* Er4ScS7 (space group Cm): ML-r²SCAN longitudinal wave speed c$_{L}$ 5.00 km/s
* AgBr$_{6}$Cs$_{2}$Sc (space group P$\bar{3}$m1, no. 164): ML-HSE06 estimated band gap including spin-orbit coupling 3.96 eV
* AuFO (space group Pnma, no. 62): ML-r2SCAN and r2SCAN+rVV10 optical birefringence 0.496
* C$_{12}$H$_{24}$ClRbN$_{6}$ (space group R$\bar{3}$, no. 148): ML-r2SCAN+rVV10 estimated band gap including spin-orbit coupling 4.85 eV